# Approximate values from a learned model for real and hypothetical materials (not first-principles results)

[ML-r2SCAN with HSE06's shift] non-crystalline Si0.85Mg0.15O1.85 (remark: a learned potential made the glass; this method failed a lab check): estimated Tauc optical gap = 6.89 eV
[ML-r2SCAN with HSE06's shift] non-crystalline Sb0.44Ga0.31Te0.25 (remark: a learned potential made the glass; this method failed a lab check): estimated Tauc optical gap = 0.38 eV
[ML-r2SCAN with HSE06's shift] non-crystalline Se0.86Ag0.14 (remark: a learned potential made the glass; this method failed a lab check): estimated Tauc optical gap = 0.87 eV
[ML-r2SCAN with HSE06's shift] non-crystalline Te0.52W0.48O2.48 (remark: a learned potential made the glass; this method failed a lab check): estimated Tauc optical gap = 3.63 eV
[ML-r2SCAN with HSE06's shift] amorphous Se95Zr5 oxide (remark: a learned potential made the glass; this method failed a lab check): estimated Tauc optical gap = 4.28 eV
[ML-r2SCAN with HSE06's shift] non-crystalline silicon zirconium oxynitride (Si0.85Zr0.15O1.15N0.567) (remark: a learned potential made the glass; this method failed a lab check): estimated Tauc optical gap = 4.08 eV
[ML-r2SCAN with HSE06's shift] non-crystalline Ta0.57P0.34W0.09O2.54 (remark: a learned potential made the glass; this method failed a lab check): estimated Tauc optical gap = 4.43 eV
[ML-r2SCAN with HSE06's shift] non-crystalline Si0.69Ba0.17Al0.14O1.76 (remark: a learned potential made the glass; this method failed a lab check): estimated Tauc optical gap = 6.53 eV
[ML-r2SCAN with HSE06's shift] non-crystalline Zr0.97P0.03O2.02 (remark: a learned potential made the glass; this method failed a lab check): estimated Tauc optical gap = 5.05 eV
[ML-r2SCAN with HSE06's shift] non-crystalline P0.6Ba0.28Ti0.12O2.02 (remark: a learned potential made the glass; this method failed a lab check): estimated Tauc optical gap = 4.42 eV
[ML-r2SCAN with HSE06's shift] non-crystalline Se0.69Zn0.17P0.14 (remark: a learned potential made the glass; this method failed a lab check): estimated Tauc optical gap = 1.62 eV
[ML-r2SCAN with HSE06's shift] non-crystalline Se0.68Si0.23S0.09 (remark: a learned potential made the glass; this method failed a lab check): estimated Tauc optical gap = 1.97 eV
[ML-r2SCAN with HSE06's shift] amorphous Sn7Nb44Se49 (remark: a learned potential made the glass; this method failed a lab check): estimated Tauc optical gap = 1.94 eV
[ML-r2SCAN with HSE06's shift] non-crystalline As0.52Te0.25Se0.23 (remark: a learned potential made the glass; this method failed a lab check): estimated Tauc optical gap = 0.95 eV
[ML-r2SCAN with HSE06's shift] non-crystalline Sn0.46Si0.27Hf0.23In0.04O1.98 (remark: a learned potential made the glass; this method failed a lab check): estimated Tauc optical gap = 3.59 eV
[ML-r2SCAN with HSE06's shift] non-crystalline Zr0.43Ge0.25Si0.2Na0.12O1.82 (remark: a learned potential made the glass; this method failed a lab check): estimated Tauc optical gap = 5.44 eV
[ML-r2SCAN with HSE06's shift] non-crystalline zirconium lanthanum oxynitride (Zr0.78La0.22O1.025N0.577) (remark: a learned potential made the glass; this method failed a lab check): estimated Tauc optical gap = 3.25 eV
[ML-r2SCAN with HSE06's shift] amorphous Ge23Te51Se26 (remark: a learned potential made the glass; this method failed a lab check): estimated Tauc optical gap = 0.85 eV
[ML-r2SCAN with HSE06's shift] amorphous La79Cu12Ti9 oxide (remark: a learned potential made the glass; this method failed a lab check): estimated Tauc optical gap = 4.25 eV
[ML-r2SCAN with HSE06's shift] non-crystalline silicon magnesium tantalum oxynitride (Si0.52Mg0.37Ta0.11O0.674N0.674) (remark: a learned potential made the glass; this method failed a lab check): estimated Tauc optical gap = 4.17 eV
[ML-r2SCAN with HSE06's shift] non-crystalline tantalum titanium hafnium oxynitride (Ta0.56Ti0.25Hf0.19O1.773N0.338) (remark: a learned potential made the glass; this method failed a lab check): estimated Tauc optical gap = 3.68 eV
[ML-r2SCAN with HSE06's shift] non-crystalline Ta0.72Bi0.28O2.22 (remark: a learned potential made the glass; this method failed a lab check): estimated Tauc optical gap = 4.28 eV
[ML-r2SCAN with HSE06's shift] non-crystalline Se0.7Sb0.16Te0.14 (remark: a learned potential made the glass; this method failed a lab check): estimated Tauc optical gap = 1.00 eV
[ML-r2SCAN with HSE06's shift] amorphous Ge31As47Se22 (remark: a learned potential made the glass; this method failed a lab check): estimated Tauc optical gap = 0.74 eV
[ML-r2SCAN with HSE06's shift] non-crystalline Se0.68Ag0.12As0.1S0.1 (remark: a learned potential made the glass; this method failed a lab check): estimated Tauc optical gap = 0.98 eV
[ML-r2SCAN with HSE06's shift] amorphous Si71Ta29 oxide (remark: a learned potential made the glass; this method failed a lab check): estimated Tauc optical gap = 5.37 eV
[ML-r2SCAN with HSE06's shift] non-crystalline Si0.55Hf0.24Ta0.21O2.1 (remark: a learned potential made the glass; this method failed a lab check): estimated Tauc optical gap = 5.31 eV
[ML-r2SCAN with HSE06's shift] amorphous Ga70Li30 oxide (remark: a learned potential made the glass; this method failed a lab check): estimated Tauc optical gap = 3.57 eV
[ML-r2SCAN with HSE06's shift] non-crystalline Ti0.7Zr0.3Ox (remark: a learned potential made the glass; this method failed a lab check): estimated Tauc optical gap = 4.11 eV
[ML-r2SCAN with HSE06's shift] non-crystalline Zr0.85Ba0.15O1.85 (remark: a learned potential made the glass; this method failed a lab check): estimated Tauc optical gap = 5.18 eV
[ML-r2SCAN with HSE06's shift] non-crystalline Nb0.61Te0.27Se0.12 (remark: a learned potential made the glass; this method failed a lab check): estimated Tauc optical gap = 2.16 eV
[ML-r2SCAN with HSE06's shift] non-crystalline aluminum barium silicon oxynitride (Al0.47Ba0.43Si0.1O0.341N0.662) (remark: a learned potential made the glass; this method failed a lab check): estimated Tauc optical gap = 2.99 eV